compound & symmetry & case & method & ω at 90% κph accumulation [cm⁻¹] \\
\hline
monoclinic HfSc2CaO6 & Cc & at 300 K & ML-r²SCAN & 181 \\
orthorhombic potassium magnesium phosphate & Pnma & at 300 K & ML-r2SCAN+U & 302 \\
cubic IrCu6O8Cl & Fm-3m & at 300 K & ML-r2SCAN+U & 202 \\
orthorhombic ordered Ti0.125Zr0.875O2 & Immm & at 300 K & ML-r²SCAN & 274 \\
Sc2TiO5 & C2/c & at 300 K & ML-r²SCAN & 270 \\
triclinic Cu2Tl2ZrTe3Se & P1 & at 300 K & ML-r²SCAN & 110 \\
NaZn4AuSc2O8 & R-3m & at 300 K & ML-r²SCAN & 236 \\
cubic NbP2S6 & P23 & at 300 K & ML-r2SCAN+rVV10 & 61 \\
rhombohedral Co2BaTe2O7 & R32 & at 300 K & ML-r²SCAN & 145 \\
monoclinic Ga2Sc2Ca4S5O5 & Pc & at 300 K & ML-r²SCAN & 260 \\
tetragonal Mn3S2F4 & P4_2/mnm & at 300 K & ML-r2SCAN+U & 162 \\
Ca8Ni3Pd9O32 & P-3m1 & at 300 K & ML-r2SCAN+U & 159 \\
orthorhombic ZnAlLuO4 & Pnma & at 300 K & ML-r²SCAN & 175 \\
cubic Rb2SeF6 & Fm-3m & at 300 K & ML-r2SCAN+rVV10 & 178 \\
orthorhombic ordered Cd0.2Mg0.8Se0.8S0.2 & Imm2 & at 300 K & ML-r²SCAN & 98 \\
orthorhombic RhScMgO4 & Imma & at 300 K & ML-r²SCAN & 200 \\